Task: estimate the ML-r²SCAN+rVV10 with HSE06 band edges result for Fm-3m PbS(111) on Pnma MoO3(100).
Answer: valence offset (film less substrate) 3.02 eV

Task: estimate the ML-r²SCANh result for BaSnSeTe2 (P-1) (remark: without LO-TO splitting).
Answer: highest zone-center phonon 226 cm-1